# Surrogate-model predictions for possibly hypothetical materials

With ML-DFT-r2SCAN, we obtain for Ba3WO6 (P1) an ε_elec from r2SCAN of 4.08. Calculations on Rb2KGaO(O2)2 (P-1) with ML-DFT-r2SCAN yield an ε_elec from r2SCAN of 2.56.